ML-DD-RSH-CAM gives the Cu_{Be} defect in tetragonal ordered BeGe0.5Si0.5P2 in I-4, #82 (remark: further charges may be stable) a (0/−1) CTL below the CBM of 1.20 eV. ML-r²SCAN gives orthorhombic ordered TmTi1.5Hf2.5 in Cmc21, #36 a cohesive energy per atom of 5.39 eV per atom. ML-r²SCAN + spin-orbit coupling predicts that hexagonal SrAlBO3F2 in P-62c, #190 has a spin-splitting energy ΔE (CB) of 0.0 meV. ML-r²SCAN gives Ba2PrSmY2 in P6mm an Im ε_inter at ħω = 0.75 eV of 42.2. ML-r²SCAN+rVV10 gives tetragonal Ge4AsSe3 in I4/mmm, #139 a vF,rms of 6.73 ×10⁵ m/s. ML-r²SCAN+U gives triclinic CuMnSe2O8 in P-1, #2 an energy by which FM order is favored over the best competing order of -7 meV per magnetic atom. ML-r²SCAN shifted to the HSE06 gap predicts that tetragonal Y3Si6N11 in P4bm, #100 has a direct absorption coefficient at 589 nm of 0.0 per μm. ML-r²SCAN gives orthorhombic Sn10Ni3Ga2Sr2Se3 in Amm2, #38 a lowest plasmon excitation energy of 14.2 eV. ML-r²SCAN+rVV10 predicts that tetragonal HgNa2SiTe4 in I-4, #82 has a cohesive energy per atom of 2.69 eV per atom. ML-r²SCAN predicts that orthorhombic HoPGe in Pmmn, #59 has a ρ0λ along the best axis of 13.6 ×10⁻¹⁶ Ω m². ML-r²SCAN gives rhombohedral Al6ZrNd2Ge4 in R-3m, #166 an Im ε_inter at ħω = 1.5 eV of 22.3. ML-r²SCAN gives tetragonal NiAu2Zr in I4/mmm, #139 an Im ε_inter at ħω = 1.25 eV of 23.8.